At the ML-DFT (r2SCAN) level, Ag₂HgS₂ (P2₁/c, no. 14) shows an estimated band gap volume deformation potential of -0.86 eV.

At the ML-DFT (r2SCAN) level, Ga24CuSb12Pd (P-1) shows a reflectivity for light of wavelength 650 nm of 61.5 %.